Properties predicted by machine learning for real and hypothetical materials:

* C12H11ClO [#2]: ML-r2SCAN+rVV10 shifted to the HSE06 gap birefringence in the long-wavelength limit 0.4
* In4 Sn1 Te4 [#82]: ML-r2SCAN+rVV10 shifted to the HSE06 gap birefringence in the long-wavelength limit 0.024
* Ac1 Bi1 Cr2 O6 [#146]: ML-r2SCAN+U shifted to the HSE06 gap birefringence in the long-wavelength limit 0.026
* Cs2FeCuH6 [P-3m1]: ML-r2SCAN shifted to the HSE06 gap birefringence in the long-wavelength limit 0.3